* AlHg2InNaSbTe7 (space group P-1): ML-HSEsol static dielectric constant κ 21.0
* Ag5La2V5 (space group Pmmm), (001) face: ML-RPBE OH adsorption energy using the revised PBE functional of Hammer, Hansen and Nørskov -1.64 eV